Neural-network predictions for materials that may not exist

With ML-r²SCAN, we obtain for ZrRh36Sn23 (R3) a smallest principal Drude plasma energy ħω_p of 1.55 eV. With ML-r²SCAN, we obtain for Ca2La3Sn3 intermetallic (P63/mcm) a smallest principal Drude plasma energy ħω_p of 0.89 eV. With ML-r²SCAN, we obtain for lanthanum nickel telluride (LaNiTe) (Pmn21) a smallest principal Drude plasma energy ħω_p of 1.40 eV. Calculations on MnRuPdAl (F-43m) with ML-r²SCAN yield a smallest principal Drude plasma energy ħω_p of 3.10 eV.